Machine-learning estimates, not calculations

At the ML-predicted r2SCAN+rVV10 level, Pnnm RuP2(010) on C2/c BiO2(100) shows a work of separation per unit area of 1.6 J m-2.